According to ML-HSE06+SOC, the GaAs–AlP₁₋ₓSbₓ (x = 0.375) heterointerface (substrate: In₀.₃₁₂₅Ga₀.₆₈₇₅As(110)) (remark: this method failed a lab check) has a valence band step from the second layer to the first layer of 0.23 eV. At the ML-HSE06+SOC level, the AlₓGa₁₋ₓAs (x = 0.375)–Ge heterointerface (substrate: GaAs(001)) (remark: this method failed a lab check) shows a valence band step from the second layer to the first layer of -0.81 eV. At the ML-HSE06+SOC level, the InAs₁₋ₓSbₓ (x = 0.375)–InₓAl₁₋ₓAs (x = 0.9375) heterointerface (substrate: GaSb(001)) (remark: this method failed a lab check) shows a valence band step from the second layer to the first layer of 0.42 eV. At the ML-HSE06+SOC level, the ZnₓMg₁₋ₓS (x = 0.6875)–Ge heterointerface (substrate: Zn₀.₆₈₇₅Mg₀.₃₁₂₅S(001)) (remark: this method failed a lab check) shows a valence band step from the second layer to the first layer of -2.46 eV. According to ML-HSE06+SOC, the Si₁₋ₓGeₓ (x = 0.78125)–Zn₀.₉₃₇₅Mg₀.₀₆₂₅S₀.₃₁₂₅Se₀.₆₈₇₅ heterointerface (substrate: GaAs(110)) (remark: this method failed a lab check) has a valence band step from the second layer to the first layer of 1.63 eV. At the ML-HSE06+SOC level, the GaAs₁₋ₓSbₓ (x = 0.9375)–InₓAl₁₋ₓSb (x = 0.1875) heterointerface (substrate: GaSb(001)) (remark: this method failed a lab check) shows a valence band step from the second layer to the first layer of 0.28 eV. According to ML-HSE06+SOC, the InₓAl₁₋ₓAs (x = 0.75)–GaSb heterointerface (substrate: In₀.₇₅Al₀.₂₅As(110)) (remark: this method failed a lab check) has a valence band step from the second layer to the first layer of -0.89 eV. According to ML-HSE06+SOC, Si0.34375Ge0.65625/In0.5Al0.5As0.0625P0.9375 on Ge(001) (remark: this method failed a lab check) has a valence band step from the second layer to the first layer of 1.01 eV. According to ML-HSE06+SOC, the InₓGa₁₋ₓSb (x = 0.0625)–In₀.₃₁₂₅Al₀.₅Ga₀.₁₈₇₅P heterointerface (substrate: GaAs(110)) (remark: this method failed a lab check) has a valence band step from the second layer to the first layer of 1.90 eV. At the ML-HSE06+SOC level, the Si₀.₁₅₆₂₅Ge₀.₇₅Sn₀.₀₉₃₇₅–Si heterointerface (substrate: Ge(110)) (remark: this method failed a lab check) shows a valence band step from the second layer to the first layer of 0.63 eV. According to ML-HSE06+SOC, the In₀.₃₁₂₅Ga₀.₆₈₇₅As₀.₅Sb₀.₅–ZnₓCd₁₋ₓTe (x = 0.75) heterointerface (substrate: InP(110)) (remark: this method failed a lab check) has a valence band step from the second layer to the first layer of 0.37 eV. According to ML-HSE06+SOC, the CdₓMg₁₋ₓSe (x = 0.4375)–In₀.₄₃₇₅Al₀.₅₆₂₅As₀.₅Sb₀.₅ heterointerface (substrate: GaSb(001)) (remark: this method failed a lab check) has a valence band step from the second layer to the first layer of -1.46 eV. At the ML-HSE06+SOC level, In0.6875Ga0.3125As/Al0.5Ga0.5As on InP(001) (remark: this method failed a lab check) shows a valence band step from the second layer to the first layer of 0.16 eV. According to ML-HSE06+SOC, the InₓGa₁₋ₓAs (x = 0.4375)–InAs₁₋ₓPₓ (x = 0.125) heterointerface (substrate: InP(001)) (remark: this method failed a lab check) has a valence band step from the second layer to the first layer of -0.06 eV. According to ML-HSE06+SOC, In0.25Ga0.75As/Al0.5Ga0.5As on GaAs(001) (remark: this method failed a lab check) has a valence band step from the second layer to the first layer of 0.39 eV. At the ML-HSE06+SOC level, In0.125Ga0.875As0.625P0.375/ZnSe0.875Te0.125 on GaAs(110) (remark: this method failed a lab check) shows a valence band step from the second layer to the first layer of 0.54 eV. According to ML-HSE06+SOC, the AlP–Cd₀.₁₂₅Mg₀.₈₇₅S₀.₆₂₅Se₀.₃₇₅ heterointerface (substrate: InP(001)) (remark: this method failed a lab check) has a valence band step from the second layer to the first layer of 1.29 eV. According to ML-HSE06+SOC, the InₓGa₁₋ₓP (x = 0.5)–InₓGa₁₋ₓP (x = 0.625) heterointerface (substrate: GaAs(001)) (remark: this method failed a lab check) has a valence band step from the second layer to the first layer of -0.06 eV. According to ML-HSE06+SOC, the AlₓGa₁₋ₓAs (x = 0.125)–In₀.₄₃₇₅Al₀.₅Ga₀.₀₆₂₅P heterointerface (substrate: In₀.₁₂₅Al₀.₈₇₅As(001)) (remark: this method failed a lab check) has a valence band step from the second layer to the first layer of 0.67 eV. At the ML-HSE06+SOC level, In0.25Ga0.75N/Al0.4375Ga0.5625N on GaN(10−10) (remark: this method failed a lab check) shows a valence band step from the second layer to the first layer of 0.49 eV. At the ML-HSE06+SOC level, the InₓGa₁₋ₓAs (x = 0.125)–AlₓGa₁₋ₓAs (x = 0.4375) heterointerface (substrate: GaAs(110)) (remark: this method failed a lab check) shows a valence band step from the second layer to the first layer of 0.33 eV. At the ML-HSE06+SOC level, ZnTe/In0.5625Ga0.4375As0.75P0.25 on InP(001) (remark: this method failed a lab check) shows a valence band step from the second layer to the first layer of 0.17 eV. At the ML-HSE06+SOC level, the InₓGa₁₋ₓAs (x = 0.4375)–In₀.₇₅Al₀.₂₅As₀.₁₂₅P₀.₈₇₅ heterointerface (substrate: InP(001)) (remark: this method failed a lab check) shows a valence band step from the second layer to the first layer of 0.46 eV. At the ML-HSE06+SOC level, the InSb–In₀.₂₅Ga₀.₇₅As₀.₆₂₅Sb₀.₃₇₅ heterointerface (substrate: GaSb(001)) (remark: this method failed a lab check) shows a valence band step from the second layer to the first layer of 0.46 eV.